Estimates for ideal, clean interfaces

Within ML-predicted r2SCAN+rVV10, RuB2(001) (Pmmn) deposited on Al(111) (Fm-3m) is found to have an ideal work of separation of 4.11 J/m2.

PaN(111) (Fm-3m) deposited on KLaS2(10-14) (R-3m) was studied in ML-predicted r2SCAN+rVV10 (remark: this method failed a lab check: work of separation), where its ideal work of separation equals 1.23 J/m2.